crystal, space group, theory, result
CuInNi₂, No. 123, ML-r2SCAN, cohesive energy per atom 4.0 eV/atom
GdPSeS3, P21/m, ML-r2SCAN+rVV10 shifted to the HSE06 gap, ideal solar conversion efficiency of a 0.5 micron thick PV cell without phonon-assisted absorption 6 %